Estimates for ideal, clean interfaces

Pt (001)/FeB-type ZrSi (210); ML-predicted r²SCAN+rVV10 (remark: this method has passed no lab check, and failed one on pairs that react); interfacial work of separation: 4.53 J m⁻²